Neural-network predictions (not calculations).

CaMnO3(001) on InAs(111)A was studied in ML-r²SCAN+rVV10, where its minimum interfacial distance equals 2.10 angstrom.